Machine-learning estimates, not calculations

Within estimated r2SCAN+rVV10, a ZrTe(11-20) (P-6m2)/AgScSe2(0001) (P-3m1) junction (remark: this method failed a lab check: work of separation) is found to have an ideal work of separation of 1.37 J/m².

a Pt(111) (Fm-3m)/LaPd3(100) (Pm-3m) junction was studied in estimated r2SCAN+rVV10, where its ideal work of separation equals 3.79 J/m².

P63/mmc PtSb(10-11) on F-43m SiC(100) was studied in estimated r2SCAN+rVV10 (remark: this method failed a lab check: work of separation), where its ideal work of separation equals 3.89 J/m².

Fm-3m Ca(111) on P63/mmc Dy(10-11) was studied in estimated r2SCAN+rVV10, where its ideal work of separation equals 1.35 J/m².

a ZrPtGe(101) (Pnma)/MgGeP2(110) (I-42d) junction was studied in estimated r2SCAN+rVV10 (remark: this method failed a lab check: work of separation), where its ideal work of separation equals 2.2 J/m².

a HfTe3(001) (P2_1/m)/Ta(100) (Im-3m) junction was studied in estimated r2SCAN+rVV10, where its ideal work of separation equals 2.59 J/m².

Within estimated r2SCAN+rVV10, an Ag2GeS3(100) (Cmc2_1)/GaSb(110) (F-43m) junction is found to have an ideal work of separation of 0.26 J/m².

Within estimated r2SCAN+rVV10, a NbB(001) (Cmcm)/Be(0001) (P6_3/mmc) junction is found to have an ideal work of separation of 3.66 J/m².